Surrogate-model predictions

- monoclinic HfO2, lithium atom at an interstitial site beside an oxygen vacancy: surrogate HSE06 (remark: shallow levels aren't counted) location of ε(+3/+1) above the valence band edge 3.4 eV